Machine-learning estimates, not calculations

Formula & Symmetry & Case & Functional & Remark & Result \\
\hline
o-hafnium(IV) oxide & Pca2$_1$ & complex formed by a F substitutional on O and a Si substitutional on O & ML-estimated HSE & - & binding energy (positive if they attract) (F_O(+1) + Si_O(+2) → F_O–Si_O(+3)) 0 eV \\
4H-carborundum & P6$_3$mc & complex formed by a F substitutional on C and a Sn substitutional on Si & ML-estimated HSE & shallow levels aren't counted & transition level above valence band (+1/0) 2.7 eV \\
zinc blende boron monoarsenide & F$\bar{4}$3m & diffusion of B-site C via B vacancies, doubly positive & ML-r²SCAN & - & migration barrier 3.18 eV \\
θ-aluminum(III) oxide & C2/m & diffusion of Al-site As via Al vacancies, singly negative & ML-estimated r²SCAN & - & migration barrier 3.26 eV \\
diamond-cubic carbon & Fd$\bar{3}$m & migration of the Cu interstitial, singly negative & surrogate r²SCAN & - & migration barrier 2.44 eV \\
wurtzite beryllium monoxide & P6$_3$mc & diffusion of O-site Te via O vacancies, doubly positive & ML-predicted r²SCAN & - & migration barrier 4.26 eV \\
monoclinic gallium sesquioxide & - & complex formed by a Mg substitutional on Ga and a Mo substitutional on Ga & ML-HSE & - & binding energy (positive if they attract) (Mg_Ga(-1) + Mo_Ga(+3) → Mg_Ga–Mo_Ga(+2)) 1.25 eV \\
ZnSe & F-43m & C migration by the interstitial mechanism, zinc-blende, charge -1 & ML-predicted r²SCAN & - & migration barrier 0.87 eV \\
α-quartz silicon(IV) oxide & P3$_2$21 & complex formed by a Si monovacancy and a F interstitial defect & surrogate HSE & shallow levels aren't counted & transition level above valence band (-1/-3) 5.03 eV \\
c-elemental silicon & - & complex formed by a substitutional S dopant and a Na interstitial defect & ML-estimated HSE & shallow levels aren't counted & transition level below conduction band (+2/+1) 1.05 eV \\
hexagonal lanthanum sesquioxide & - & complex formed by a Cr interstitial defect and a Li interstitial defect & estimated HSE & - & binding energy (positive if they attract) (Cr_i(+2) + Li_i(+1) → Cr_i–Li_i(+3)) -0.05 eV \\
2H-moly disulfide & P6$_3$/mmc & complex formed by a C substitutional on S and a Li substitutional on Mo & ML-HSE & - & binding energy (positive if they attract) (C_S(0) + Li_Mo(-1) → C_S–Li_Mo(-1)) 1.4 eV \\
zincite (zinc monoxide) & - & complex formed by an As substitutional on O and a Sb substitutional on Zn & surrogate HSE & - & binding energy (positive if they attract) (As_O(-1) + Sb_Zn(+2) → As_O–Sb_Zn(+1)) 1.68 eV \\
beta-trisilicon tetranitride & - & complex formed by a C substitutional on N and a vanadium interstitial defect & estimated HSE & shallow levels aren't counted & transition level above valence band (0/-1) 4.73 eV \\
indium gallium zinc oxide & P2/m & complex formed by a Li substitutional on Ga and a S substitutional on O, ordered alloy & estimated HSE & shallow levels aren't counted & transition level above valence band (+2/0) 1.67 eV \\